Q: What does ML-r²SCAN give for CrPt2Rh (I-4m2)?
A: The interband ε2 at 0.5 eV is 125.

Task: estimate the ML-r²SCAN result for PrCO3 (Pnma).
Answer: Pugh's ductility index (B/G) 2.24